Crystal; Functional; Remark; Formation energy per atom [eV per atom]
amorphous Se92Sr8 oxide; ML-DFT-r2SCAN; a learned potential made the glass; -1.5